# Neural-network predictions for known or invented materials

Crystal & Space group & Case & Method & Remark & Result \\
\hline
Mo2As & P-3m1 & - & ML-r2SCAN & - & bulk elastic modulus 216 GPa \\
Ga$_3$AgP$_2$Se$_2$ & P$\bar{4}$m2 & strontium-for-silver substitution, in the growth that favours it most & ML-r2SCAN with HSE06 band edges & further charges may be stable & formation energy (E$_F$ = E$_g$/2) 1.7 eV \\
IrTa$_2$Ge(120) surface & P4$_2$/n & - & ML-r2SCAN & - & E$_{surf}$ 2.1 J m⁻² \\
S-As-Ga glass (35 at.% As and 6 at.% Ga, balance S) & - & - & ML-r2SCAN+rVV10 & a learned potential made the glass & modulus of elasticity 18 GPa \\
CdTl$_2$GeTe$_4$ & I$\bar{4}$2m & - & ML-HSE06 & - & predicted electronic band gap 0.7 eV \\
ScYSe$_3$ & C2/m & arsenic-for-selenium substitution & ML-HSE06 & further charges may be stable & (0/1−) thermodynamic transition level above the valence band edge 0.5 eV \\
In$_2$Zn$_2$Sm(112) surface & I4/mmm & - & an ML model of the study of adsorption in HSE06+D4 (starting from r2SCAN's structures) & - & H* adsorption energy ΔE$_{ads}$ (hybrid DFT, HSE06+D4) -0.3 eV \\
VSn$_6$BiO$_{16}$ & P$\bar{1}$ & - & ML-r2SCAN & - & predicted electronic band gap 1.6 eV \\
Pm-3m YMg(110) on P4/nmm BiOBr(001) & - & - & ML-r2SCAN+rVV10 & this method failed a lab check & ideal work of separation (W$_{sep}$) 0.8 J m⁻² \\
tantalum silicon phosphorus oxide glass (Si/(Ta+Si+P) = 0.14, P/(Ta+Si+P) = 0.13) & - & - & ML-r2SCAN+rVV10 & a learned potential made the glass & gravimetric density 6.0 g/cm³ \\
CoAg$_2$O$_2$ & P$\bar{3}$m1 & - & ML-r2SCAN+U & - & bulk elastic modulus 139 GPa \\
TiPt3 on BeTe(110) & - & - & ML-r2SCAN & - & areal energy density of the interface 1.0 J m⁻² \\